A fitted model's guesses for possibly hypothetical materials:

We ran ML-r²SCAN+rVV10 on cubic Rb3AuO (100) grown on NaCl-type PaAs (100) (remark: this method failed a lab check) and found that its work of interfacial separation is 1.2 J/m².
When orthorhombic SrSnO3 (001) grown on trigonal CaMg2As2 (0001), coincidence cell 2 is calculated with ML-r²SCAN+rVV10 (remark: this method failed a lab check), the work of interfacial separation is 1.4 J/m².
We ran ML-r²SCAN+rVV10 on orthorhombic TiGe2 (010) grown on t-HfO2 (101) (remark: this method failed a lab check) and found that its work of interfacial separation is 1.0 J/m².
When cubic ZrRu (110) grown on rhombohedral InSe (0001) is calculated with ML-r²SCAN+rVV10 (remark: this method failed a lab check), the work of interfacial separation is 1.6 J/m².
When orthorhombic Ba2ZnBi2 (011) grown on chalcopyrite CuAlTe2 (001) is calculated with ML-r²SCAN+rVV10 (remark: this method failed a lab check), the work of interfacial separation is 0.8 J/m².
We ran ML-r²SCAN+rVV10 on P63/mmc BN(0001) on P-3m1 Nd2O2Se(01-11) (remark: this method failed a lab check) and found that its work of interfacial separation is 0.4 J/m².
We ran ML-r²SCAN+rVV10 on orthorhombic AuSn4 (010) grown on α-Li2O (111) (remark: this method failed a lab check) and found that its work of interfacial separation is 0.4 J/m².
We ran ML-r²SCAN+rVV10 on γ-Mg2GeO4 (110) grown on orthorhombic MgTe2O5 (110), coincidence cell 2 (remark: this method failed a lab check) and found that its work of interfacial separation is 1.9 J/m².
We ran ML-r²SCAN+rVV10 on trigonal SrMg2As2 (0001) grown on rhombohedral AlF3 (0001) (remark: this method failed a lab check) and found that its work of interfacial separation is 0.9 J/m².
We ran ML-r²SCAN+rVV10 on α-GaF3 (01-12) grown on tetragonal WO3 (001) (remark: this method failed a lab check) and found that its work of interfacial separation is 0.8 J/m².
We ran ML-r²SCAN+rVV10 on face-centered cubic Pb (110) grown on tetragonal CsAgO (101) (remark: this method failed a lab check) and found that its work of interfacial separation is 0.5 J/m².
When P63mc ZnO(11-20) on C2/m Nb2Se(100) is calculated with ML-r²SCAN+rVV10 (remark: this method failed a lab check), the work of interfacial separation is 1.5 J/m².
We ran ML-r²SCAN+rVV10 on cubic LiBr (100) grown on trigonal La2O3 (0001) (remark: this method failed a lab check) and found that its work of interfacial separation is 0.6 J/m².
We ran ML-r²SCAN+rVV10 on P-3m1 SrMg2Sb2(0001) on P-6m2 MoP(0001) (remark: this method failed a lab check) and found that its work of interfacial separation is 2.5 J/m².
When SnSe (010) [Cmcm] grown on trigonal SnSe2 (0001) is calculated with ML-r²SCAN+rVV10 (remark: this method failed a lab check), the work of interfacial separation is 0.4 J/m².
When monoclinic La2SiO5 (010) grown on rhombohedral InGaZnO4 (11-20) is calculated with ML-r²SCAN+rVV10 (remark: this method failed a lab check), the work of interfacial separation is 1.2 J/m².